Surrogate-model predictions

A S–Be defect pair (S_Ge–Be_i) in germanium was studied in estimated HSE06 (remark: shallow levels aren't counted), where its transition level (2+/0) above Ev equals 0.35 eV. Within estimated HSE06, a Fe–Y defect pair (Fe_Al–Y_Al) in aluminum nitride (remark: shallow levels aren't counted) is found to have an acceptor level (0/1-) above Ev of 3.32 eV. Li on Zr's site next to a vacancy of Hf in HfZrO4 (Pc) (an ordered alloy) was studied in ML-HSE06 (remark: shallow levels aren't counted), where its transition level (3-/4-) above Ev equals 2.19 eV. Within ML-predicted HSE06, a Lu–Li defect pair (Lu_Al–Li_i) in α-aluminum oxide (remark: shallow levels aren't counted) is found to have a double donor level (2+/1+) above Ev of 0.17 eV.